Surrogate-model predictions

- hexagonal NbN(10-10)/cubic TiPtSn(100) interface: ML-r2SCAN+rVV10 (remark: this method failed a lab check: work of separation) work of separation 1.61 J/m²
- orthorhombic MoP2(010)/hexagonal CuS(0001) interface: ML-r2SCAN+rVV10 work of separation 1.18 J/m²
- Fd-3m LiGa(100) on Fm-3m LiBr(100): ML-r2SCAN+rVV10 (remark: this method failed a lab check: work of separation) work of separation 0.27 J/m²
- cubic Fe(100)/hexagonal MoN(10-10) interface: ML-r2SCAN+rVV10 work of separation 4.2 J/m²
- tetragonal Ta2Ni(110)/hexagonal MgB2(10-11) interface: ML-r2SCAN+rVV10 work of separation 4.57 J/m²
- tetragonal Pt2Si(112)/face-centered cubic Al(110) interface: ML-r2SCAN+rVV10 work of separation 3.07 J/m²
- tetragonal Y2BiO2(001)/cubic ZnAl2O4(100) interface: ML-r2SCAN+rVV10 (remark: this method failed a lab check: work of separation) work of separation 2.97 J/m²
- tetragonal HfSiS(001)/tetragonal SrMoO4(001) interface: ML-r2SCAN+rVV10 (remark: this method failed a lab check: work of separation) work of separation 0.36 J/m²
- cubic YPd3(111)/layered hexagonal MgMoN2(0001) interface: ML-r2SCAN+rVV10 (remark: this method failed a lab check: work of separation) work of separation 3.16 J/m²
- V-terminated SrVO3(001) with a W(110) overlayer: ML-r2SCAN+rVV10 (remark: this method has passed no lab check, and failed one on pairs that react) work of separation 3.13 J/m²
- body-centered cubic V(100)/monoclinic NdPO4(001) interface: ML-r2SCAN+rVV10 (remark: this method failed a lab check: work of separation) work of separation 2.01 J/m²
- cubic Pd13Te3(100)/cubic TiC(100) interface: ML-r2SCAN+rVV10 work of separation 2.32 J/m²
- cubic ThN(100)/tetragonal Ta4N5(100) interface: ML-r2SCAN+rVV10 work of separation 2.9 J/m²
- F-43m AlAs(110) on I-42d ZnSnAs2(110): ML-r2SCAN+rVV10 work of separation 1.72 J/m²
- hexagonal Ru(0001)/hexagonal ScB2(10-11) interface: ML-r2SCAN+rVV10 work of separation 4.23 J/m²
- C2/m Ni3Sn4(001) on Fm-3m TbTe(100): ML-r2SCAN+rVV10 work of separation 1.24 J/m²